Properties predicted by machine learning for real and hypothetical materials (not calculations):

At the ML-r2SCAN level, a (131)-oriented surface of orthorhombic Ca23PdZr4O32 (space group Cmmm) (from the bulk band edges) shows an IP of 3.6 eV.

At the ML-HSE06 level, a (111)-oriented surface of orthorhombic GdGaTiO5 (space group Pbam) (from the bulk band edges) shows an IP of 7.5 eV.

At the ML-HSE06 level, the (101) surface of SZnZrO4 (space group Imma) (from the bulk band edges) shows an IP of 5.7 eV.

At the ML-r2SCAN level, a (01-15)-oriented surface of tuite (TCP) (from the bulk band edges) shows an IP of 7.3 eV.

According to ML-HSE06, the (11-1) surface of AuSbSe (space group C2/c) (from the bulk band edges) has an IP of 5.1 eV.

According to ML-r²SCAN+rVV10, a (010)-oriented surface of orthorhombic Ba3ThTe7 (space group Imm2) (from the bulk band edges) has an IP of 4.9 eV.

At the ML-HSE06 level, a (20-1)-oriented surface of monoclinic As16H36Ag2N4Se5 (space group C2) (from the bulk band edges) shows an IP of 5.0 eV.

At the ML-r2SCAN level, a (30-1)-oriented surface of monoclinic CuCd3O4 (space group C2/m) (from the bulk band edges) shows an IP of 4.6 eV.